All values below are estimates from a machine-learned model of what the named method would give, not calculations or measurements. Some random noise has been added.

In the ML-estimated HSE06 hybrid DFT description of the zirconium-niobium pair (Zr_{Ge}–Nbᵢ) in diamond-cubic Ge, the complex binding energy for neutral pair from neutral constituents (> 0 is attractive) is about 1.6 eV.
For the complex formed when an interstitial Na atom joins the vacancy-centred Te2V cluster in Ge, the sequential binding energy (energy with which the preformed neutral cluster holds one further neutral interstitial) expected from ML-estimated HSE06 hybrid DFT is 1.07 eV.
For a system consisting of the complex formed by interstitial vanadium and an aluminum-for-germanium substitution in zinc-blende SiGe (an ordered alloy), the ML-estimated HSE06 hybrid DFT pair binding energy for neutral defects (isolated defects minus complex) is 1.6 eV.
This section concerns the Cd-Ta pair (Cd$_{\mathrm{Si}}$–Ta$_{\mathrm{i}}$) in zinc-blende SiGe (#216, an ordered alloy), whose binding energy E$_b$ for neutral defects (energy released on pairing) in ML-estimated HSE06 hybrid DFT is 1.78 eV.
Our ML-estimated HSE06 hybrid DFT estimate of the E_bind (positive if bound) for neutral defects for a nearest-neighbor Au(Ge)–Nb(i) pair in α-germanium is about 1.5 eV.
In the ML-estimated HSE06 hybrid DFT description of a Pt interstitial paired with a Ni interstitial in Si-I, the binding energy of the complex for neutral defects (positive means attraction) is 1.29 eV.
Going by ML-estimated HSE06 hybrid DFT, the Eb for neutral defects (energy released on pairing) for cobalt on the silicon site adjacent to indium on the germanium site in zinc-blende Si0.5Ge0.5 (F-43m, #216, chemically ordered alloy) should be 0.5 eV.
Here the binding energy of the complex for neutral defects (positive if bound) for the Sn–Sn complex (Sn_{Si}–Sn_{Si}) in zinc blende SiGe (ordered alloy phase) is given by ML-estimated HSE06 hybrid DFT as 0.0 eV.
Within the ML-estimated HSE06 hybrid DFT approximation, the total neutral-cluster binding energy for a vacant site bordered by two Zn and one In in substitutional positions in Ge takes the value about 2.9 eV.
The binding energy (positive if they attract) (between neutral defects) that ML-estimated HSE06 hybrid DFT assigns to iron at an interstitial site paired with sulfur at an interstitial site in Si is 1.0 eV.
The ML-estimated HSE06 hybrid DFT prediction for the total vacancy-dopant binding energy of a vacant site bordered by two As and one Be in substitutional positions in Ge (remark: all defects neutral) is about 3.64 eV.
This section concerns substitutional La complexed with substitutional La in Si-I, whose pairing energy for neutral defects (positive if bound) in ML-estimated HSE06 hybrid DFT is 1.94 eV.
This section concerns the complex formed when a single Cr interstitial joins the Zn4V cluster in diamond cubic Si (Fd-3m) (remark: all defects neutral), whose interstitial-to-cluster binding energy in ML-estimated HSE06 hybrid DFT is 2.11 eV.
